Formula; Functional; Remark; per-atom formation energy [eV per atom]
amorphous Ta58Nb23B16Zn3 oxide; ML-r2SCAN+rVV10; a learned potential made the glass; -2.87
a-Se₆₃Ge₁₉Te₁₈; ML-r2SCAN+rVV10; a learned potential made the glass; -0.09
amorphous Hf43Si40La17 oxynitride with 25% N; ML-r2SCAN+rVV10; a learned potential made the glass; -2.92
amorphous Ti68Te17Mo11Ta4 oxide; ML-r2SCAN+rVV10; a learned potential made the glass; -2.79
a-Ge₇₅Mo₂₅; ML-r2SCAN; a learned potential made the glass; 0.23
amorphous Zn43Ge22W21S14 oxide; ML-r2SCAN+rVV10; a learned potential made the glass; -1.91
a-Te₄₉Nb₃₈Sr₁₃; ML-r2SCAN+rVV10; a learned potential made the glass; -0.50
a-Te₇₆Ti₂₄; ML-r2SCAN; a learned potential made the glass; -0.27
amorphous B71N29 at 2.230 g/cm³; ML-r2SCAN+rVV10; a learned potential made the glass; -0.37
amorphous Zr46La22Sr16Ti16 oxide; ML-r2SCAN+rVV10; a learned potential made the glass; -3.61
amorphous La89Si6Al5 oxide; ML-r2SCAN+rVV10; a learned potential made the glass; -3.64
amorphous Ta67La23Co10 oxide; ML-r2SCAN+rVV10; a learned potential made the glass; -3.16
Hf₆₁Zr₁₈Ta₁₁P₁₀ metallic glass; ML-r2SCAN; a learned potential made the glass; -0.16
amorphous Sb73Ge21Zr6 oxide; ML-r2SCAN+rVV10; a learned potential made the glass; -1.58
a-Si₀.₅₃Mg₀.₃Ca₀.₁₇O₁.₀₆N₀.₃₂; ML-r2SCAN+rVV10; a learned potential made the glass; -2.61
a-HfO₂-Ta₂O₅-P₂O₅ (molar ratio 92.5:4.3:3.2); ML-r2SCAN+rVV10; a learned potential made the glass; -3.60
a-Zr₀.₇₄Al₀.₂₆O₁.₅₈N₀.₁₉; ML-r2SCAN+rVV10; a learned potential made the glass; -3.32
a-HfO₂-B₂O₃ (molar ratio 72.6:27.4); ML-r2SCAN+rVV10; a learned potential made the glass; -3.27
a-HfO₂-SiO₂-MgO (molar ratio 62:30:8); ML-r2SCAN+rVV10; a learned potential made the glass; -3.43
a-Te₅₆Pb₂₃Sn₂₁; ML-r2SCAN+rVV10; a learned potential made the glass; -0.16
Co₆₉Ta₂₂Fe₉ metallic glass; ML-r2SCAN; a learned potential made the glass; 0.05
a-B₀.₅₇H₀.₄₃ (2.133 g/cc); ML-r2SCAN+rVV10; a learned potential made the glass; 0.14
a-HfO₂-SrO-WO₃ (molar ratio 63:19:18); ML-r2SCAN+rVV10; a learned potential made the glass; -3.34
a-Te₅₄S₃₂Ga₁₄; ML-r2SCAN+rVV10; a learned potential made the glass; -0.14